Estimated by a model fitted to DFT

estimated r²SCAN+rVV10 predicts that the Al(001)/ZnO(10−10) (wurtzite type) interface (remark: this method failed a lab check: a work of adhesion's change between two substrates) has an interfacial work of separation of 1.77 J m-2.